Predictions of a model fitted to DFT:

We ran ML-r2SCAN on Ba4Ca2Zn21Fe3 in P-4m2 and found that its interband ε2 (1 eV) is 44. When CaAl2Zn8Si6Pt3 in R-3m is calculated with ML-r2SCAN, the hydrostatic bulk modulus is 106 GPa. When TiTa2FeCoGeBe3 in P4mm is calculated with ML-PBEsol, the size of the spin polarisation at Fermi level is 1 %. We ran ML-r2SCAN on Sr2Pd4ZnAl3 in P-4m2 and found that its reflectance (dip in reflectance) is 51 %. We ran ML-r2SCAN on Bi7Co2Se2 in Imm2 and found that its largest spin moment within a sphere is 1.0 μB. We ran ML-GW (G0W0@r2SCAN) on CdZn2N2 in P-3m1 and found that its estimated band gap with spin-orbit coupling is 0.6 eV. We ran ML-r2SCAN+rVV10 shifted to the HSE06 gap on Cs2Cd3Cl8 in C2/m and found that its onset of direct absorption at 1 per μm is 5.4 eV. When Fe2Al in Immm is calculated with ML-r2SCAN, the resistivity times mean free path is 10 ×10⁻¹⁶ Ω m². We ran ML-r2SCAN+rVV10 on SrZnBi4Sb in R-3m and found that its interband ε2 (1.5 eV) is 28. We ran ML-r2SCAN+rVV10 on baddeleyite-type ZrO2(−111) covered by Rh(111) (remark: this method failed a lab check) and found that its contact angle is 117 degrees. We ran ML-r2SCAN on Pd3Al in Cmcm and found that its highest plasma frequency is 5.8 eV. We ran ML-r2SCAN+rVV10 on Ag6Hg3GePb2Se12 in P-1 and found that its cohesive energy is 2.8 eV/atom. We ran ML-r2SCAN on NbCo2Ag in P4/mmm and found that its resistivity times mean free path is 37 ×10⁻¹⁶ Ω m². When CsWH2Cl8 in P-1 is calculated with ML-r2SCAN+U+rVV10 shifted to the HSE06 gap, the birefringence at 589 nm is 0.15. When Na5Al4As2P3S7O12 in P-3m1 is calculated with ML-r2SCAN shifted to the HSE06 gap, the refractive index at 589 nm is 1.9. When NaSrAuSe2 in P63/m is calculated with ML-HSE06, the electronic polarisability is 20 Å³ per formula unit. When Sr3PAs in P21/c is calculated with ML-r2SCAN + spin-orbit coupling, the conduction spin splitting is 0 meV. When Er2CdTe4 in Fd-3m (at a temperature of 300 K) is calculated with ML-r2SCAN, the frequency below which heat is carried (90%) is 61 cm-1. We ran ML-r2SCAN on Ba3Au8Al3 in C2/m and found that its reflectance (650 nm) is 59 %. We ran ML-r2SCAN on Pt8Cu4Pb in P-4m2 and found that its Poisson ratio is 0.37. When CuAlPd2 in P-4m2 (at a temperature of 300 K) is calculated with ML-r2SCAN+rVV10, the frequency below which heat is carried (50%) is 81 cm-1. We ran ML-r2SCAN on MgGa2Al2 in C2/c and found that its interband ε2 (1 eV) is 95. We ran ML-DD-r2SCANH with spin-orbit coupling on CdBe7Ge8N16 in P1 and found that its excess of the least direct gap over the band gap by DD-r2SCANH is 0.00 eV. When Y3O2(SeO3)2F in Pnma is calculated with ML-r2SCAN, the widest phonon gap is 111 cm-1.